| Crystal | Symmetry | Case | Theory | Remark | Result |
|---|---|---|---|---|---|
| K2CoTi3O8 | P1 | - | ML-r2SCAN+U | - | ΔE_f -2.77 eV/atom |
| ordered SrMg1.5Zn0.5(0001) surface | R-3m | - | ML-r²SCAN | - | work function 2.55 eV |
| Mg2GeSe4 | Pnma | Li incorporated on the Mg sublattice | ML-r2SCAN with HSE06 band edges | further charges may be stable | E(0/−) - E_VBM 0.42 eV |
| ScBiO3 | Pnma | neutral vacant O site, O-rich | ML-r2SCAN+rVV10 | - | formation energy 4.62 eV |
| KTmW2O8(100) surface | P2/c | - | ML-r²SCAN | - | surface energy γ 0.38 J/m² |
| LaTe2 | P4/nmm | (001) surface | ML-r2SCAN+rVV10 | - | work function 5.05 eV |
| C7H9NO(10-2) surface | Pc | from the bulk band edges | ML-r²SCAN | - | E_vac − E_VBM 5.43 eV |
| ZrTe (11-20)/Ta2N (0001) junction | - | - | ML-r2SCAN+rVV10 | this method failed a lab check | work of separation (WoS) 3.12 J/m² |